Surrogate-model predictions

{"compound": "theta-alumina", "system": "Si_Al-Ag_Al pair", "method": "ML-estimated hybrid DFT (HSE06)", "complex binding energy (energy cost of separating the pair) for Ag_Al^0 + Si_Al^+1 → (Ag_Al-Si_Al)^+1 [eV]": 0.27}
{"compound": "4H-silicon carbide", "system": "Pd_C-As_Si pair", "method": "ML-predicted hybrid DFT (HSE06)", "remark": "shallow levels aren't counted", "(+2/+1) level relative to the valence band maximum [eV]": 0.63}
{"compound": "β-silicon nitride", "system": "Re_Si-Ga_Si pair", "method": "ML-estimated hybrid DFT (HSE06)", "complex binding energy (energy cost of separating the pair) for Ga_Si^-1 + Re_Si^0 → (Ga_Si-Re_Si)^-1 [eV]": 0.05}
{"compound": "molybdenite (molybdenum disulfide)", "space_group": "No. 194", "system": "S_i-O_S pair", "method": "surrogate hybrid DFT (HSE06)", "complex binding energy (energy cost of separating the pair) for O_S^0 + S_i^0 → (O_S-S_i)^0 [eV]": 0.6}
{"compound": "wurtzite GaN", "space_group": "P63mc", "system": "Sb on Ga's site next to interstitial Be", "method": "surrogate hybrid DFT (HSE06)", "complex binding energy (energy cost of separating the pair) for Sb_Ga^+2 + Be_i^+2 → (Sb_Ga-Be_i)^+4 [eV]": -1.9}
{"compound": "monoclinic ZrO2", "space_group": "P21/c", "system": "Sc on Zr's site next to a vacancy of Zr", "method": "ML-estimated hybrid DFT (HSE06)", "complex binding energy (energy cost of separating the pair) for Sc_Zr^-1 + Va_Zr^-4 → (Sc_Zr-Va_Zr)^-5 [eV]": -0.57}
{"compound": "alpha-quartz GeO2", "space_group": "P3121", "system": "P on O's site next to interstitial Na", "method": "ML-estimated hybrid DFT (HSE06)", "remark": "shallow levels aren't counted", "(+2/+1) level relative to the valence band maximum [eV]": 2.17}
{"compound": "monoclinic HfO2", "space_group": "P21/c", "system": "C on O's site next to interstitial Cr", "method": "ML-hybrid DFT (HSE06)", "complex binding energy (energy cost of separating the pair) for C_O^+6 + Cr_i^+2 → (C_O-Cr_i)^+8 [eV]": -1.79}